Machine-learning estimates for materials that may not exist (not simulated directly).

When Ba3Li12CaFeNiGe2 (I4mm) is calculated with ML-r²SCAN (remark: probably metallic, and in good metals electrons carry most of the heat), the κ_min is 0.539 W/m-K.